Surrogate-model predictions

With ML-estimated r²SCAN+rVV10, we obtain for a Pm-3m YAg(111)/P2$_1$3 CoSi(110) junction an ideal work of separation (W$_{sep}$) of 2.96 J m⁻².
With ML-estimated r²SCAN+rVV10, we obtain for a Fm-3m Li$_2$S(110)/Pm-3m BaSnO$_3$(100) junction an ideal work of separation (W$_{sep}$) of 0.97 J m⁻².